A fitted model's guesses for real and hypothetical materials (not simulated directly)

rhombohedral Al3O3(TaO4) [R3m, No. 160] / ML-r²SCAN / magnitude of the piezoelectric charge constant under hydrostatic pressure: 1.81 pC/N